Ca2LaSbO6 (space group R3) (at 300 kelvin) was studied in ML-r2SCAN meta-GGA, where its κL (isotopically pure) equals 4.1 W/(m·K).
LaSbF8 (space group P2_1/m) (at 300 kelvin) was studied in ML-r2SCAN meta-GGA, where its κL (isotopically pure) equals 0.95 W/(m·K).
Cu3Si2Po4O15 (space group P2_1/c) (at 300 kelvin) was studied in ML-r2SCAN+U, where its κL (isotopically pure) equals 1.75 W/(m·K).
PdSi29N40 (space group P1) (temperature: 300) was studied in ML-r2SCAN meta-GGA, where its isotope-pure κph at T = 300 K, averaged over directions (BTE, r2SCAN) equals 47 W/(m·K).
PbSi3O7 (space group P2_1/m) was studied in ML-r2SCAN meta-GGA, where its isotope-pure κph at T = 300 K, averaged over directions (BTE, r2SCAN) equals 2.41 W/(m·K).
BaSn2O5 (space group Pccn) was studied in ML-r2SCAN meta-GGA, where its isotope-pure κph at T = 300 K, averaged over directions (BTE, r2SCAN) equals 4.9 W/(m·K).
Sr3Rh(CAs)3 (space group P63/m) was studied in ML-r2SCAN meta-GGA, where its isotope-pure κph at T = 300 K, averaged over directions (BTE, r2SCAN) equals 1.35 W/(m·K).
NaAgS (space group I4/mmm) (at 300 kelvin) was studied in ML-r2SCAN meta-GGA, where its κL (isotopically pure) equals 1.40 W/(m·K).